Learned estimates of DFT results for known or invented materials.

With ML-r2SCAN, we obtain for Ca4MgPb3 in I4/mcm a ratio of absorption cross-section to particle volume for a small sphere suspended in water at wavelengths of 700 to 1350 nm of 4.8 μm²/μm³. With ML-r2SCAN, we obtain for Nb2V8Zn in #12 a ratio of absorption cross-section to particle volume for a small sphere suspended in water at wavelengths of 700 to 1350 nm of 3.8 μm²/μm³. With ML-r2SCAN, we obtain for Cs3Sc2SnSe6 in #6 a ratio of absorption cross-section to particle volume for a small sphere suspended in water at wavelengths of 700 to 1350 nm of 2.1 μm²/μm³. Calculations on HfIr2 in Fd-3m with ML-r2SCAN yield a ratio of absorption cross-section to particle volume for a small sphere suspended in water at wavelengths of 700 to 1350 nm of 3.4 μm²/μm³. With ML-r2SCAN, we obtain for Cr3As5 in #65 a ratio of absorption cross-section to particle volume for a small sphere suspended in water at wavelengths of 700 to 1350 nm of 4.0 μm²/μm³. Calculations on ZrScAl2Si3 in #63 with ML-r2SCAN yield a ratio of absorption cross-section to particle volume for a small sphere suspended in water at wavelengths of 700 to 1350 nm of 4.7 μm²/μm³. Calculations on Ba3Ni3F2 in #63 with ML-r2SCAN yield a ratio of absorption cross-section to particle volume for a small sphere suspended in water at wavelengths of 700 to 1350 nm of 6.8 μm²/μm³. With ML-r2SCAN+rVV10, we obtain for ordered HfTe0.5Se1.5 in #6 a ratio of absorption cross-section to particle volume for a small sphere suspended in water at wavelengths of 700 to 1350 nm of 1.7 μm²/μm³.